Rough figures, taken from calculations and perturbed at random.

If you need the ε(+/0) − Ev for a Cu-for-Zn substitution in B4 zinc oxide, approximate PBE0 gives about 0.6 eV.
Method: approximate DFT-r2SCAN; property: ε(-/2-) − Ev; structure: a vacancy–Ti defect pair (V_Hf–Ti_Hf) in monoclinic hafnium oxide (remark: the host may rearrange around Ti_Hf–v_Hf(-1); the host may rearrange around Ti_Hf–v_Hf(-2); Ti_Hf–v_Hf can rearrange into a lower defect); value: 1.08 eV.
Entry for a vacancy of Si next to interstitial H in beta-Si3N4 (P63/m) (remark: the host may rearrange around v_Si–H_i(-1)): approximate DFT-r2SCAN ε(-/3-) − Ev = about 2.2 eV.
In the approximate PBE0 description of a Zn–C defect pair (Zn_Ga–C_O) in β-gallium oxide, the ε(-/2-) − Ev is 4.3 eV.
Q: What is the approximate PBE0 ε(-/2-) − Ev for a Si–Hf defect pair (Si_Al–Hf_Al) in theta-alumina? A: 6.45 eV.
For a Zn–Cl defect pair (Zn_Al–Cl_O) in α-alumina (remark: at or just beyond a band edge in HSE06), the ε(0/2-) − Ev expected from approximate DFT-HSE06 is about 8.09 eV.
The approximate DFT-HSE06 functional places the ε(0/-) − Ev for Pd on Si's site in diamond cubic Si (Fd-3m) at about 0.89 eV.
In the approximate DFT-HSE06 description of a C–Be defect pair (C_O–Be_Ga) in monoclinic gallium oxide, the ε(-/2-) − Ev is 3.8 eV.
Based on approximate DFT-HSE06, the ε(2+/+) − Ev for a vacancy–Mg defect pair (V_Ga–Mg_Ga) in hexagonal gallium nitride (remark: Mg_Ga–v_Ga(+2) can rearrange into a lower defect; the host may rearrange around Mg_Ga–v_Ga(+2); the host may rearrange around Mg_Ga–v_Ga(+1); Mg_Ga–v_Ga can rearrange into a lower defect) is estimated at about 0.31 eV.
For a system consisting of a C–P defect pair (C_i–P_Si) in 4H-silicon carbide, the approximate DFT-r2SCAN ε(+/0) − Ev is 1.38 eV.
With exchange and correlation described by approximate DFT-HSE06, the ε(0/-) − Ev for a vacancy–Mn defect pair (V_N–Mn_Ga) in wurtzite gallium nitride is about 2.76 eV.
Property: ε(+/0) − Ev; system: a vacancy of Al next to a vacancy of N in wurtzite AlN (P63mc); approximate DFT-HSE06 value: about 1.32 eV.
The approximate DFT-r2SCAN number for the ε(0/2-) − Ev of an In vacancy in InGaZnO4 (IGZO) (P2/m, No. 10, modeled as an ordered alloy) (remark: the host may rearrange around v_In(0)) is 0.1 eV.
